Surrogate-model predictions for possibly hypothetical materials (not calculations).

Task: estimate the ML-r2SCAN + spin-orbit coupling result for LiMg$_6$ScO$_8$ (Fm$\bar{3}$m).
Answer: r²SCAN energy gap with spin-orbit interaction 5.71 eV

Task: estimate the ML-r²SCAN result for Ba2Sr2In16MoAu (P-3m1).
Answer: solar absorptance of an opaque sample 30.7 %

Q: What does ML-r²SCAN give for β-zinc oxalate?
A: The linear birefringence is 0.261.

Q: What does ML-r2SCAN+rVV10 shifted to the HSE06 gap give for bismuth(III) phosphate (C2/c)?
A: The direct-transition absorption coefficient α(589 nm) is 0.0 per μm.